LaPd5 on an AlGaSb2 (110) substrate / ML-r²SCAN with HSE06 band edges (remark: this method failed a lab check) / Schottky barrier height for electrons: 0.48 eV
Nb3Sn on an AlP (110) substrate / ML-r²SCAN with HSE06 band edges (remark: this method failed a lab check) / Schottky barrier height for electrons: 0.62 eV
TiAl3 on a 3C-SiC (001) substrate / ML-r²SCAN with HSE06 band edges (remark: this method failed a lab check) / Schottky barrier height for electrons: 0.39 eV
TiIr on diamond(110) / ML-r²SCAN with HSE06 band edges (remark: this method failed a lab check) / Schottky barrier height for electrons: 4.35 eV
LaTe on Si(111) / ML-r²SCAN with HSE06 band edges (remark: this method failed a lab check) / Schottky barrier height for electrons: 0.52 eV
ScH2 on a Si (001) substrate, with Ir segregated at the interface / ML-r²SCAN with HSE06 band edges (remark: this method failed a lab check) / Schottky barrier height for electrons: 0.23 eV
Sr5Ge3 on an InGaAs2 (001) substrate / ML-r²SCAN with HSE06 band edges (remark: this method failed a lab check) / Schottky barrier height for electrons: -0.21 eV
HfMo2 on ZnO(10-10) / ML-r²SCAN with HSE06 band edges (remark: this method failed a lab check) / Schottky barrier height for electrons: -0.16 eV